ML estimates

According to ML-r2SCAN, YMg<sub>14</sub>Ga [P-6m2, No. 187] has a plasma frequency of 4.23 eV.